Note: every value here is a machine-learned estimate of the named method's result; none was calculated or measured. Some random noise has been added.

In this work, the defect-pair binding energy for AlN with the V_Al defect sitting right next to a single Co interstitial (remark: all defects neutral) at the ML-HSE06 level is 8.6 eV.
The neutral-pair binding energy (positive when the pair is more stable than its separate neutral parts) that ML-HSE06 assigns to the nearest-neighbour configuration of W at an interstitial site and an extra Nb atom between lattice sites in zinc-blende ZnS is 3.8 eV.
The ML-HSE06 result for the pair binding strength (energy by which the neutral pair lies below its separate neutral constituents) of the nearest-neighbour configuration of one Ga atom in place of a host Si atom and an interstitial B atom in SiC (P63mc) is 3.2 eV.
Here the association energy (energy released on pairing, with all species neutral) for a single F atom replacing O and C at an interstitial site in adjacent positions in the ZnO lattice is given by ML-HSE06 as 0.9 eV.
Within the ML-HSE06 approximation, the defect-pair binding energy (all species neutral, positive for attraction) for the 1NN complex of one Mo atom in place of a host Ce atom with the Cd_Ce substitutional defect in CeO2 (Fm-3m) takes the value 0.6 eV.
Result for the V_O defect and substitutional Ti on the La site on neighbouring sites in LaAlO3 (R-3c), ML-HSE06 level, binding energy (neutral pair relative to its separate neutral parts, positive if bound): 0.26 eV.
The entry for a complex of Bi occupying one In site and Cu occupying one In site at nearest-neighbour separation in In2O3 (remark: all defects neutral) records the ML-HSE06 pair binding energy as 1.93 eV.
